crystal & symmetry & case & method & remark & result \\
\hline
monolayer phosphorene on VS2 & - & - & ML-r2SCAN+rVV10 with HSE06 band edges & this method failed a lab check & E$_c$ − E$_F$ at the interface 1.28 eV \\
rhombohedral PrB & R-3m & (21-31) surface plane & ML-r2SCAN+D4 & - & surface energy per unit area 1.05 J/m² \\